Approximate values from a learned model for materials that may not exist.

With ML-r²SCAN+rVV10, we obtain for NiMnSe₄ (space group P2/m) an energy of the lowest-lying plasmon of 20.5 eV. With ML-r²SCAN+rVV10, we obtain for KTlLi₂Te₂ (space group P-3m1) a m_n* parallel to the (001) plane of 0.34 m0.